Ru(0001) on C(001) (diamond structure) was studied in ML-r2SCAN+rVV10 (remark: this method failed a lab check), where its interface separation energy equals 4.11 J/m².

The (21-31) face of AcZn3As3 (R-3) was studied in ML-r2SCAN+rVV10, where its E_vac − E_VBM equals 4.16 eV.

Within ML-r2SCAN+rVV10, C4H7Cl3O (P21/c) is found to have a shear modulus μ of 5.3 GPa.

Y15In10Co3Pd6 (P21/m) was studied in ML-r²SCAN, where its formation energy per atom equals -0.67 eV per atom.